Output of a DFT surrogate for real and hypothetical materials (not calculations):

Formula  Space group  Theory  m_h* [m_0]
Cd1 Co1 La2 O6  R-3, No. 148  ML-r2SCAN+U+rVV10  1.7
Tl2Ni(H2Se2O7)2·2H2O  P-1  ML-r2SCAN+U+rVV10  7
Bi1 Cu1 O8 Zr2  P1, No. 1  ML-DFT-r2SCAN  4
Ba4 Li1 Np3 O12  R-3, No. 148  ML-r2SCAN+U  20
K5 O5 Ta1  C2/c, No. 15  ML-DFT-r2SCAN  16
F6 K3 N1 O3 Si1  P63/mmc, No. 194  ML-DFT-r2SCAN  9
Ga7 S10  R32, No. 155  ML-r2SCAN+rVV10  6
Cs2 K1 O12 Pu3  R-3m, No. 166  ML-DFT-r2SCAN  7
SmSeI  R-3m  ML-r2SCAN+rVV10  0.9
LaGa2O4Cl  C2/c  ML-DFT-r2SCAN  4
Ba4AlAsO8  Cmmm  ML-DFT-r2SCAN  2.2
Ag2 Mo1 S4  I-42m, No. 121  ML-r2SCAN+rVV10  1.0